Estimated by a model fitted to DFT

wurtzite GaN, Sn on the Ga site beside P replacing a Ga atom by ML-estimated HSE06 → binding energy (positive if they attract) (P_Ga(+2) + Sn_Ga(+1) → P_Ga–Sn_Ga(+3)) -0.89 eV
4H-SiC, Bi on Si's site next to interstitial C by ML-HSE06 → binding energy (positive if they attract) (Bi_Si(-1) + C_i(0) → Bi_Si–C_i(-1)) 1.3 eV
diamond-cubic Ge in Fd-3m, B on Ge's site next to interstitial N by ML-estimated HSE06 → fixed-charge binding energy (q = 0) 1.07 eV
β-Ga2O3, As on Ga's site next to a vacancy of O by ML-HSE06 → binding energy (positive if they attract) (between neutral defects) 0.82 eV
diamond cubic Si in Fd-3m, N_Si substitutional defect with an extra Na atom between lattice sites as its nearest neighbour by ML-HSE06 → binding energy (positive if they attract) (N_Si(0) + Na_i(+1) → N_Si–Na_i(+1)) 0.31 eV
theta-Al2O3, nearest-neighbour pair of N occupying one O site and an interstitial F atom by ML-HSE06 → fixed-charge binding energy for N_O(0) + F_i(-1) → N_O–F_i(-1) 0.25 eV
alpha-quartz SiO2 in P3221, Al_Si-Ca_Si pair by ML-predicted HSE06 → neutral-state association energy 1.92 eV
HfZrO4 in Pc, extra Be atom between lattice sites and Ti on the Hf sublattice side by side, an ordered alloy by ML-estimated HSE06 → binding energy (positive if they attract) (Ti_Hf(0) + Be_i(+2) → Ti_Hf–Be_i(+2)) 0.48 eV